Surrogate-model predictions

Q: What does ML-predicted HSE06 give for I on the Sb sublattice and Br on the Sb sublattice on neighbouring sites in zinc-blende GaSb?
A: The neutral complex dissociation energy is 0.49 eV.

Task: estimate the ML-estimated HSE06 result for the nearest-neighbour pair of Mg substituting for W and Ga on the W sublattice in bulk 2H-WS2.
Answer: fixed-charge binding energy for Ga_W(-1) + Mg_W(-1) → Ga_W–Mg_W(-2) 0.36 eV

Q: What does surrogate hybrid DFT (HSE06) give for a Si vacancy complexed with an interstitial vanadium atom in low quartz (silica)?
A: The binding energy (positive if they attract) (between neutral defects) is 7.43 eV.

Q: What does ML-estimated HSE06 give for a single C atom replacing Si next to Co at an interstitial site in 4H-SiC in P63mc (remark: shallow levels aren't counted)?
A: The location of ε(+1/0) above the valence band edge is 2.07 eV.

Task: estimate the ML-predicted HSE06 result for a vacant N site beside an Y_Ga substitution in wurtzite GaN (remark: shallow levels aren't counted).
Answer: ε(0/-1) − E_V 3.1 eV

Q: What does ML-estimated HSE06 give for one S atom in place of a host O atom and the Sn_In substitutional defect on neighbouring sites in cubic In2O3 (remark: shallow levels aren't counted)?
A: The location of ε(+5/+3) above the valence band edge is 0.52 eV.

Q: What does ML-estimated HSE06 give for Mn migration by the vacancy mechanism in Al2O3 in C2/m (θ-phase, on Al's site, paired with a vacancy of Al, charge -3)?
A: The migration barrier is 2.48 eV.

Q: What does surrogate HSE06 give for a complex of chlorine in place of one oxygen atom and a potassium interstitial in wurtzite ZnO?
A: The binding energy of the pair in charge state +2 is -0.46 eV.

Q: What does ML-estimated r2SCAN give for the +1 state of Au_i in WSe2 (bulk 2H)?
A: The migration energy is 0.73 eV.

Task: estimate the ML-estimated HSE06 result for a nearest-neighbor pair of a sodium atom at an interstitial site and an indium atom occupying a gallium site in zinc-blende GaAs.
Answer: binding energy of the +1 complex 0.04 eV

Q: What does ML-HSE06 give for the B_Ce-W_Ce pair in ceria (CeO2)?
A: The stabilization energy of the pair in B_Ce(+1) + W_Ce(+2) → B_Ce–W_Ce(+3) is 0.52 eV.

Task: estimate the estimated HSE06 result for As at a site normally held by O immediately neighbouring the Si vacancy in orthorhombic Si2N2O.
Answer: binding energy for all-neutral constituents 5.79 eV

Q: What does ML-predicted HSE06 give for the Cu_i defect and an extra Ni atom between lattice sites on neighbouring sites in monoclinic HfO2 (remark: shallow levels aren't counted)?
A: The -1/-2 level, VBM-referenced is 5.5 eV.

Task: estimate the ML-predicted r2SCAN result for Ti-site Cl with an adjacent Ti vacancy in TiN in Fm-3m (rock-salt).
Answer: kinetic barrier to long-range diffusion 3.9 eV

Q: What does estimated r2SCAN give for interstitial vanadium diffusion in garnet Al5Y3O12 (1+ charge state)?
A: The migration barrier is 1.01 eV.

Q: What does ML-HSE06 give for the Bi_C-K_C complex in diamond (C)?
A: The energy released by the reaction Bi_C(+1) + K_C(-1) → Bi_C–K_C(0) is 5.7 eV.